Estimated by a model fitted to DFT

ML-estimated r2SCAN+rVV10 predicts that I4/mcm CoSn2(101) on Pm-3m TmAu(110) has a work of separation of 2.1 J/m².
ML-estimated r2SCAN+rVV10 predicts that cubic LaPd3(111) on cubic HoTl(111) has a work of separation of 2.34 J/m².
ML-estimated r2SCAN+rVV10 predicts that P-62m Pd2Si(10-10) on P42/nmc HfO2(101) (remark: this method failed a lab check: work of separation) has a work of separation of 1.46 J/m².
ML-estimated r2SCAN+rVV10 predicts that Pm-3m TiRe(111) on Fm-3m Mg2Si(111) (remark: this method failed a lab check: work of separation) has a work of separation of 3.79 J/m².